Rough figures, taken from calculations and perturbed at random

approximate HSE06 gives the nearest-neighbour pair of interstitial O and the Zr_Hf substitutional defect in monoclinic HfO2 (P21/c) a binding energy in the neutral charge state of 0.91 eV.
approximate HSE06 gives the first-neighbour pair formed by Ge on the Al sublattice and Si occupying one Al site in w-AlN a complex binding energy for total charge 0 of 0.74 eV.
approximate HSE06 gives substitutional calcium on the zirconium sublattice next to a calcium atom occupying a zirconium site in monoclinic ZrO2 (remark: the host may rearrange around Ca_Zr–Ca_Zr(+1); a lower state of Ca_Zr–Ca_Zr(+1) may be missing; the host may rearrange around Ca_Zr(0)) a complex binding energy with E_F at the host's own trapped hole's level of 0.75 eV.
approximate HSE06 gives the first-neighbour pair formed by Sc substituting for Si and P at a site normally held by Si in 4H-SiC a binding energy in the neutral charge state of 2.53 eV.
approximate HSE06 gives As on Si's site next to interstitial O in α-quartz SiO2 a position of the +1/0 level above the VBM of 1.82 eV.
approximate HSE06 predicts that the +2 state of Zn on interstitial sites in In0.5Ga0.5As, with In and Ga in alternate (001) planes (the real alloy is mostly random) has a rate-limiting migration barrier (within the (0 0 1) plane) of 0.83 eV.
approximate HSE06 predicts that a complex of a single B atom replacing Si and one Mg atom in place of a host Si atom at nearest-neighbour separation in β-Si3N4 has a fixed-charge binding energy (q = 0) of 1.02 eV.
approximate HSE06 gives Al on La's site next to Sr on La's site in hexagonal La2O3 (P-3m1) a binding energy for E_F pinned at the conduction band's bottom of -0.1 eV.
approximate r2SCAN gives the 0 state of He(i) in Si2N2O (Cmc21) (orthorhombic) a kinetic barrier to long-range diffusion (along [0 0 1]) of 0.3 eV.
approximate HSE06 predicts that La on Hf's site next to a vacancy of O in HfZrO4 (Pc) (an ordered alloy) has a binding energy (positive if they attract) (La_Hf(-1) + v_O(-1) → La_Hf–v_O(-2)) of 0.54 eV.
approximate HSE06 predicts that Ca at a site normally held by Ga as a nearest neighbour of one C atom in place of a host O atom in β-Ga2O3 has a complex binding energy, C_O(+1) + Ca_Ga(-1) → C_O–Ca_Ga(0) of 0.57 eV.
approximate HSE06 predicts that O substituting for P and a single O atom replacing P side by side in zinc-blende GaP (F-43m) (remark: the host may rearrange around O_P–O_P(0)) has a neutral-state association energy of 1.35 eV.
approximate HSE06 gives a complex of lithium in place of one gallium atom and phosphorus substituting for nitrogen in wurtzite GaN (remark: Li_Ga–P_N can rearrange into a lower defect) a thermodynamic -1/-2 level above the valence band of 1.97 eV.
approximate HSE06 predicts that an aluminum atom occupying a germanium site paired with a hafnium atom occupying a germanium site in hexagonal GeO2 has a charge-conserving binding energy for Al_Ge(0) + Hf_Ge(0) → Al_Ge–Hf_Ge(0) of 0.25 eV.
approximate HSE06 gives aluminum replacing a carbon atom next to a magnesium atom occupying a carbon site in C (Fd-3m) a +1/0 charge-state transition energy above the VBM of 0.54 eV.
approximate HSE06 predicts that interstitial Al atoms, q = +1 in Ge (diamond-cubic) has a migration barrier (in all three dimensions) of 1.23 eV.
approximate r2SCAN predicts that Fe_int in the 0 charge state in BeO (wurtzite, unpaired electrons: 2) has a migration barrier (within the (0 0 1) plane) of 0.7 eV.
approximate HSE06 predicts that a complex of a vacant Mo site and a single Re atom replacing Mo at nearest-neighbour separation in 2H-MoS2 (P63/mmc) has a thermodynamic 0/-1 level above the valence band of -0.11 eV.
approximate HSE06 gives Pt on Si's site next to S on Si's site in silicon a transition level above valence band (+1/0) of 0.61 eV.
approximate HSE06 gives substitutional zirconium on the aluminum sublattice in α-Al2O3 (R-3c) a ε(0/-1) referenced to the valence band edge of 7.44 eV.
approximate r2SCAN gives interstitially diffusing Ag in the +2 charge state in SnO2 (P42/mnm) (rutile, unpaired electrons: 1) a diffusion barrier (along [0 0 1]) of 0.32 eV.
approximate HSE06 gives the first-neighbour pair formed by the Mg_Sc substitutional defect and N on the O sublattice in bixbyite Sc2O3 a 0/-1 ionization level above the VBM of 2.36 eV.
approximate r2SCAN predicts that Pd migration by the interstitial mechanism in AlAs (F-43m) (zinc-blende, charge 0) (remark: The lowest form's or the saddle's largest moves, in the smaller cell and then in HSE06, add up to over 0.8 Å, so HSE06's value is less sure) has a kinetic barrier to long-range diffusion (in all three dimensions) of 0.61 eV.
approximate HSE06 predicts that Mg at a B site paired with N at a B site in h-BN (P63/mmc) has a binding energy (positive if they attract) (Mg_B(-1) + N_B(+1) → Mg_B–N_B(0)) of 1.72 eV.
approximate r2SCAN predicts that Al-site Zr with an adjacent Al vacancy in fcc Al has a migration barrier (in all three dimensions) of 1.03 eV.
approximate HSE06 gives substitutional C on the As site next to a single As atom replacing B in zinc-blende BAs (remark: As_B–C_As(0) can rearrange into a lower defect; As_B–C_As can rearrange into a lower defect) a neutral complex dissociation energy of 2.6 eV.